Rough figures, taken from calculations and perturbed at random

{"compound": "HfO2", "space_group": "Pca2_1", "system": "Sr_{Hf}–Ta_{Hf} complex", "method": "approximate HSE06", "remark": "some electrons of Sr_Hf–Ta_Hf(-4) may be the host's own; some electrons of Sr_Hf–Ta_Hf(-5) may be the host's own; Sr_Hf–Ta_Hf(-5) may not be converged", "transition level above valence band (-4/-5) [eV]": 5.73}